| Compound | Space group | Functional | O adsorption energy (r2SCAN) [eV] |
|---|---|---|---|
| (110)-oriented monoclinic ScSb$_{3}$S$_{6}$ surface | C2/m, No. 12 | ML-r²SCAN | 1.22 |